Q: What does ML-r²SCAN give for a dilute Fe solute in Pd (Fm-3m)?
A: The solution enthalpy referenced to the pure solute element is -0.81 eV.

Q: What does ML-HSE06 with spin–orbit coupling give for the ZnTe/CdS0.875Te0.125 interface, pseudomorphic on InP(001) (remark: this method failed a lab check)?
A: The conduction band offset Ec(CdS0.875Te0.125) − Ec(ZnTe) is -1.42 eV.

Q: What does ML-HSE give for interstitial Zr in ZrOS (P213) (remark: further charges may be stable)?
A: The (+/0) level relative to the valence band maximum is 2.97 eV.

Task: estimate the ML-r²SCAN+rVV10 result for the ZrSiS/ML MoSSe (Se side down) junction.
Answer: work of separation without relaxation 0.30 J/m²

Q: What does ML-r²SCAN+rVV10 give for the SrCoSi(111) surface (P4/nmm)?
A: The E_vac − EF is 3.26 eV.

Task: estimate the ML-r²SCAN result for Sc2Ca6IrPt (Fm-3m).
Answer: formation energy per atom -0.36 eV/atom

Task: estimate the ML-HSE result for In4Ge2O8(OH)F3 (Pc).
Answer: estimated VBM–CBM gap 3.57 eV

Task: estimate the ML-r²SCAN with HSE06 band edges result for a vanadium substitutional on titanium in titania (I41/amd) (defect formation energy minimized over growth conditions) (remark: further charges may be stable).
Answer: formation energy with the Fermi level at midgap -0.39 eV